Machine-learning estimates, not calculations

cubic Ca(110)/tetragonal Cs2HgO2(101) by estimated r2SCAN+rVV10 (remark: this method failed a lab check: work of separation) → work of separation W_sep 0.77 J/m2
cubic LaZn(100)/tetragonal Sr2Nb5O9(001) by estimated r2SCAN+rVV10 → work of separation W_sep 2.21 J/m2
hexagonal Re(0001)/tetragonal RbAlF4(100) by estimated r2SCAN+rVV10 (remark: this method failed a lab check: work of separation) → work of separation W_sep 0.44 J/m2
fluorite-type PtIn2(110)/D022 NbGa3(001) by estimated r2SCAN+rVV10 → work of separation W_sep 2.2 J/m2